Neural-network predictions for known or invented materials (not simulated directly)

According to ML-r2SCAN, TaMoN on 6H-SiC(0001) has an interfacial energy γ of 0.31 J/m^2.
At the ML-r2SCAN level, the FePt/O-terminated diamond(110) interface shows an interfacial energy γ of 1.63 J/m^2.
At the ML-r2SCAN level, the Ca5Ag3/AlAs(110) interface shows an interfacial energy γ of -0.90 J/m^2.
According to ML-r2SCAN, the YIn/Si(100) interface, with Te segregated at the interface has an interfacial energy γ of -0.09 J/m^2.
According to ML-r2SCAN, the ScNiSi/InP(110) interface has an interfacial energy γ of 0.23 J/m^2.
According to ML-r2SCAN, the MnSi/CdTe(001) interface has an interfacial energy γ of 2.08 J/m^2.
According to ML-r2SCAN, the PtSn4/AlSb(001) interface has an interfacial energy γ of 0.45 J/m^2.
According to ML-r2SCAN, the AuCu3/BAs(001) interface has an interfacial energy γ of 0.95 J/m^2.
At the ML-r2SCAN level, CuS on diamond(111) shows an interfacial energy γ of 3.47 J/m^2.
At the ML-r2SCAN level, the ScB12/InGaAs2(110) interface shows an interfacial energy γ of 1.65 J/m^2.
According to ML-r2SCAN, the Pt2Ga3/GaP(100) interface has an interfacial energy γ of 0.97 J/m^2.
According to ML-r2SCAN, the Tb/AlGaN2(0001) interface has an interfacial energy γ of -1.84 J/m^2.